{"formula": "Sn3AlIr2Y3", "sg": "P-62m", "xc": "ML-DFT (r2SCAN)", "absorptive part ε2 of the complex permittivity for 633 nm light": 18.8}
{"formula": "Au4Sn8Ni4TiMg", "sg": "I4/mmm", "xc": "ML-DFT (r2SCAN)", "formation energy E_f calculated with spin–orbit coupling (SOC) [eV per atom]": -0.13}
{"formula": "SrP2F12", "sg": "P1", "xc": "ML-r2SCAN and r2SCAN+rVV10", "birefringence magnitude": 0.010}
{"formula": "AgMg(110) on a LaPO4(001) (monazite structure) substrate", "xc": "ML-r2SCAN+rVV10", "interfacial separation [angstrom]": 1.84}
{"formula": "Sr3Si4Ni4Ir7", "sg": "Pmmn", "xc": "ML-DFT (r2SCAN)", "cohesive energy Ec including the spin-orbit interaction [eV per atom]": 5.45}
{"formula": "FeCa6N5", "sg": "P63/mcm", "xc": "ML-r2SCAN shifted to the HSE06 gap", "real part of the refractive index at 589 nm with the electric field perpendicular to c": 2.52}
{"formula": "PdCs2F6", "sg": "Fm-3m", "xc": "ML-DFT (r2SCAN)", "largest frequency gap in the phonon band structure [cm-1]": 246}
{"formula": "C6H6AgFO4", "sg": "Cmcm", "xc": "ML-r2SCAN+rVV10", "zero-point vibrational energy (ZPVE) [meV/atom]": 185}
{"formula": "Zn2Rh2VFeTa2", "sg": "P-4m2", "xc": "ML-DFT (r2SCAN)", "light transmittance τv of a 10 nm layer [%]": 17.6}
{"formula": "P4/nmm Bi2OS2(001) on Fd-3m La2Hf2O7(110)", "xc": "ML-r2SCAN+rVV10 with HSE06 band edges", "barrier height for electrons going from La2Hf2O7 to Bi2OS2 [eV]": -3.38}
{"formula": "Mn5N6", "sg": "P63/mcm", "case": "neutral N-site vacancy, N-rich", "xc": "ML-DFT (r2SCAN)", "formation energy before relaxation [eV]": 1.07}
{"formula": "Ga6Al2BrO8F7", "sg": "R-3m", "xc": "ML-DFT (r2SCAN)", "largest frequency gap in the phonon band structure [cm-1]": 26}
{"formula": "CsCdSbF6", "sg": "P3", "xc": "ML-hybrid DFT (HSE06)", "estimated Eg^dir (with SOC) [eV]": 5.60}
{"formula": "ZnRuCsH6", "sg": "P312", "xc": "ML-DFT (r2SCAN)", "energy distance from the lowest conduction band to the next [eV]": 2.16}
{"formula": "TiSnO4", "sg": "P-1", "case": "for T = 300 K", "xc": "ML-DFT (r2SCAN)", "median group velocity of heat-carrying phonons [km/s]": 3.62}
{"formula": "Cu5K2Si4O14", "sg": "P-1", "xc": "ML-r2SCAN+U", "maximum atomic magnetic moment μ_max [μ_B]": 0.70}